Neural-network predictions (not simulated directly).

melt-quenched amorphous Ga0.08Ge0.3Si0.06Te0.56 / ML-r²SCAN+D3 (remark: a learned potential made the glass) / predicted band gap (tail states excluded): 1.05 eV
melt-quenched amorphous Si0.73Y0.22Al0.05O1.865 / ML-r²SCAN (remark: a learned potential made the glass) / predicted bandgap energy with band tails included: 4.78 eV
melt-quenched amorphous Ge0.19Te0.18S0.63 / ML-HSE06 (remark: a learned potential made the glass) / predicted band gap (tail states excluded): 2.40 eV
melt-quenched amorphous Sr0.41Al0.26Si0.25Y0.08O1.42 / ML-r²SCAN (remark: a learned potential made the glass) / predicted bandgap energy with band tails included: 4.09 eV
melt-quenched amorphous GaHfOxNy (Ga:Hf = 80:20, O:N = 63:37) / ML-HSE06 (remark: a learned potential made the glass) / predicted bandgap energy with band tails included: 3.31 eV
melt-quenched amorphous La0.51Si0.44Ti0.05O1.745 / ML-r²SCAN (remark: a learned potential made the glass) / predicted bandgap energy with band tails included: 4.03 eV
melt-quenched amorphous Ge0.13Sb0.07S0.8 / ML-HSE06 (remark: a learned potential made the glass) / predicted band gap (tail states excluded): 2.81 eV
amorphous Si50Mg50 oxynitride with 28% N / ML-HSE06 (remark: a learned potential made the glass) / predicted bandgap energy with band tails included: 4.19 eV
melt-quenched amorphous SiYOxNy (Si:Y = 60:40, O:N = 73:27) / ML-r²SCAN (remark: a learned potential made the glass) / predicted bandgap energy with band tails included: 3.67 eV
melt-quenched amorphous SiYAlOxNy (Si:Y:Al = 48:42:10, O:N = 91:9) / ML-r²SCAN (remark: a learned potential made the glass) / predicted bandgap energy with band tails included: 4.05 eV
amorphous Si72Sr15Y7Sc6 oxide / ML-r²SCAN (remark: a learned potential made the glass) / predicted bandgap energy with band tails included: 4.53 eV
melt-quenched amorphous Ga0.13Ge0.28Sb0.2Se0.39 / ML-r²SCAN+D3 (remark: a learned potential made the glass) / predicted band gap (tail states excluded): 1.29 eV
melt-quenched amorphous Ge0.07As0.09Sb0.16Se0.68 / ML-r²SCAN+D3 (remark: a learned potential made the glass) / predicted band gap (tail states excluded): 1.48 eV
melt-quenched amorphous SiTaOxNy (Si:Ta = 71:29, O:N = 81:19) / ML-r²SCAN (remark: a learned potential made the glass) / predicted bandgap energy with band tails included: 2.66 eV
melt-quenched amorphous As0.08Sb0.13S0.79 / ML-HSE06 (remark: a learned potential made the glass) / predicted band gap (tail states excluded): 2.34 eV
melt-quenched amorphous Si0.55Sc0.45O1.775 / ML-r²SCAN (remark: a learned potential made the glass) / predicted bandgap energy with band tails included: 4.30 eV
amorphous Al69Si16Y15 oxide / ML-HSE06 (remark: a learned potential made the glass) / predicted bandgap energy with band tails included: 5.42 eV
melt-quenched amorphous Te0.82Se0.18 / ML-r²SCAN+D3 (remark: a learned potential made the glass) / predicted band gap (tail states excluded): 0.86 eV
melt-quenched amorphous Si24Ge7Te33As36 / ML-r²SCAN+D3 (remark: a learned potential made the glass) / predicted band gap (tail states excluded): 1.28 eV
melt-quenched amorphous Ga0.1Si0.15Te0.29Se0.46 / ML-HSE06 (remark: a learned potential made the glass) / predicted band gap (tail states excluded): 1.83 eV
melt-quenched amorphous Ge0.09As0.15Sb0.07Te0.61Se0.08 / ML-r²SCAN+D3 (remark: a learned potential made the glass) / predicted band gap (tail states excluded): 1.01 eV
melt-quenched amorphous AlSiOxNy (Al:Si = 60:40, O:N = 77:23) / ML-HSE06 (remark: a learned potential made the glass) / predicted bandgap energy with band tails included: 4.46 eV
amorphous Ge11Ga8Se75S6 / ML-HSE06 (remark: a learned potential made the glass) / predicted band gap (tail states excluded): 2.11 eV
melt-quenched amorphous Si0.85Al0.11Ta0.04O1.965 / ML-r²SCAN (remark: a learned potential made the glass) / predicted bandgap energy with band tails included: 4.53 eV